Machine-learning estimates, not calculations

[ML-estimated r2SCAN+rVV10] chromium nitride (100)/InGaSb2(100) [zincblende (110)]: work of separation = 0.71 J/m²